Calculated results with some random noise added

monoclinic ordered Hf0.5Zr0.5O2 [Pc], O-site vacancy adjacent to La incorporated on the Hf sublattice (VO–LaHf), an ordered alloy
functional: approximate HSE06
E(2+/+) - E_VBM: 0.12 eV